Estimates, from a fitted model

compound | ML-estimated bandgap [eV]
B1.8As0.2O3: 5.5
Ta3CuO8: 2.2
EuSbW2S9: 1.6
Li2EuGeSe4: 2.2
Se0.4S0.6: 2.2
In0.73Ga0.27P: 1.7
Co4P2Cl3: 1.2
ZnS0.17O0.83: 2.9
Y(AgSe)3: 1.1
K3HoP2O8: 7.5
KLa(OsO3)2: 0.21
Li3GaP2: 2.2
TaCu0.8Ag0.2S3 (Pnma, no. 62): 1.0
rubidium triiodide: 1.7
Cr3Bi6S10I: 0.63
NaCuAsSe3: 1.4
GeTe0.2Se0.8: 0.75
NaB3P2Se10 (I4_1/a, no. 88): 2.5
TbMoBrO4: 2.8
Eu0.1Yb0.9PSe4: 1.5
EuCoSbSe2Br3: 1.9
RbTb2LiSe4: 2.7
ZnGeO2: 3.1
Si0.3AgBiP1.7Se6: 1.4
RbSbAg1.97Cu0.03S4: 2.3
Ti0.986Nb0.014S1.15Se0.85: 0.38
RbHo0.85Tb0.15S2: 3.8
InSnTe: 0.48
BaNaAs: 1.1
Bi9P2Br0.8Cl0.2O18: 3.3
Li7MnSb3: 1.1
Y1.5Tb1.5Si6N11: 4.4